Machine-learning estimates for possibly hypothetical materials (not first-principles results).

| formula | space group | system | functional | result |
|---|---|---|---|---|
| Ba3Ag3Pd | C2/m, No. 12 | - | ML-DFT (r2SCAN) | ρ(300 K) 47 micro-ohm cm |
| BaV4O9 | P63mc | - | ML-r²SCAN+U | mean linear CTE at 300 K 8.9 ×10⁻⁶ K⁻¹ |
| ordered Ge0.875Si0.125O2 | Pmmm, No. 47 | - | ML-r²SCANh | electronic contribution to the dielectric constant 3.73 |
| Ti2GeC | P63/mmc, No. 194 | (10-12) facet | ML-DFT (PBEsol) | work function Φ 3.45 eV |